Predictions of a model fitted to DFT for materials that may not exist.

RaTe3 [P2_12_12], (010) surface, from the bulk band edges; ML-r2SCAN+rVV10; VBM depth below vacuum: 5.24 eV
cubic double perovskite InSr2SbO6, (111) surface, from the bulk band edges; ML-hybrid DFT (HSE06); VBM depth below vacuum: 5.33 eV
Mg3P2O8 [P2_1/c], (001) surface, from the bulk band edges; ML-hybrid DFT (HSE06); VBM depth below vacuum: 7.92 eV
Ba2ZnB2O6 [R-3m], (0001) surface, from the bulk band edges; ML-hybrid DFT (HSE06); VBM depth below vacuum: 4.85 eV
Ca3FeTeS7 [P63], (11-20) surface, from the bulk band edges; ML-DFT (r2SCAN); VBM depth below vacuum: 4.18 eV
NaRaSeO4F [C2/c], (110) surface, from the bulk band edges; ML-DFT (r2SCAN); VBM depth below vacuum: 7.23 eV
FeSr2O3F [P4/nmm], (001) surface, from the bulk band edges; ML-r2SCAN+U; VBM depth below vacuum: 4.07 eV
BaZrB2O6 [R-3c], (11-20) surface, from the bulk band edges; ML-DFT (r2SCAN); VBM depth below vacuum: 6.80 eV
VErO4 [I4_1/amd], (101) surface, from the bulk band edges; ML-DFT (r2SCAN) (remark: 4f levels left out); VBM depth below vacuum: 6.18 eV
GaIr2Nb2Sb [I-42d], (110) surface, from the bulk band edges; ML-DFT (r2SCAN); VBM depth below vacuum: 4.49 eV
Cu2BaO4 [Pmna], (111) surface, from the bulk band edges; ML-hybrid DFT (HSE06); VBM depth below vacuum: 6.94 eV
MoNiO4 [I4_1md], (310) surface, from the bulk band edges; ML-r2SCAN+U; VBM depth below vacuum: 7.47 eV
Ba4Ge3O10 [C2], (021) surface, from the bulk band edges; ML-hybrid DFT (HSE06); VBM depth below vacuum: 6.15 eV
BaGe4O9 [P321], (10-12) surface, from the bulk band edges; ML-hybrid DFT (HSE06); VBM depth below vacuum: 8.94 eV
PbIn2Ti3O10 [Pbca], (001) surface, from the bulk band edges; ML-r2SCAN+U; VBM depth below vacuum: 5.76 eV
RuAsTe [P21/c], (100) surface, from the bulk band edges; ML-hybrid DFT (HSE06); VBM depth below vacuum: 5.38 eV